Learned estimates of DFT results for known or invented materials (not simulated directly):

formula  space group  functional  result
TlIn₇Te₄Se₁₆  I4̄  ML-r2SCAN+rVV10  mean electron mass 0.74 m_e
R-3c CaCO3(10-14) on 4H SiC(11-20)  -  ML-r2SCAN+rVV10 with HSE06 band edges  valence offset (film less substrate) -2.66 eV